Formula  Symmetry  Case  Functional  Remark  Result
alpha-NdB3O6  -  -  ML-r²SCAN  without LO-TO splitting  highest-frequency Γ mode without LO–TO splitting 1450 cm^-1
Ra4Al6O13  P63mc  -  ML-r²SCAN  -  formation energy per atom -3.20 eV per atom
SrSnO3/BiInO3 interface grown on SrTiO3(001)  -  -  an ML model of a dielectric-dependent hybrid + SOC  this method failed a lab check  conduction band offset of BiInO3 with respect to SrSnO3 0.49 eV
Fe(110) deposited on Sr-terminated orthorhombic perovskite-structured SrZrO3(010)  -  -  ML-r2SCAN+rVV10 with HSE06 band edges  -  electron injection barrier 1.41 eV
Mg3SSe2  Cc  (010) surface plane  ML-r²SCAN  -  VBM depth below vacuum 6.53 eV
K4Pr2In3Ag2BiS12  P2/c  (010) surface plane  ML-r²SCAN  4f levels left out  VBM depth below vacuum 4.82 eV
PtPd5  Cmmm  (010) surface plane  ML-RPBE  -  RPBE ΔE_ads(*S) -1.54 eV
Cs4Li3Hg3SI11  I41/amd  -  ML-r²SCAN  -  r2SCAN high-frequency relative permittivity 3.85
Sc7InCuAuC4  F-43m  (100) surface  ML-r²SCAN  -  vacuum work function 3.54 eV
TiO2(100) (P42/mnm) deposited on SrS(100)  -  -  ML-r2SCAN+rVV10  this method failed a lab check  ideal work of separation 0.47 J m-2
La18Si50Te32 glass  -  -  ML-r2SCAN+D3  a learned potential made the glass  energy of formation (E_form) -0.55 eV per atom
CaSc5Cu6  Pm  -  ML-r²SCAN  -  estimated band gap 0.00 eV